Learned estimates of DFT results for known or invented materials (not calculations):

At the ML-DFT-HSE06 level, LaScGe2O8 (I-4m2, tetragonal) shows a predicted VBM–CBM gap of 3.82 eV.